Estimated by a model fitted to DFT

C15 ZrW<sub>2</sub>(110)/fcc Ag(100) / ML-estimated r2SCAN+rVV10 / work of separation W<sub>sep</sub> 3 J/m2
P-6m2 ZrTe(11-20) on Fm-3m BaF2(111) / ML-estimated r2SCAN+rVV10 (remark: this method failed a lab check: work of separation) / work of separation W<sub>sep</sub> 0.8 J/m2
Pm-3m Cu3Au(100) on Pm-3m VIr3(100) / ML-estimated r2SCAN+rVV10 / work of separation W<sub>sep</sub> 5.6 J/m2
B2 VTc(100)/cubic CdF<sub>2</sub>(110) / ML-estimated r2SCAN+rVV10 (remark: this method failed a lab check: work of separation) / work of separation W<sub>sep</sub> 2.4 J/m2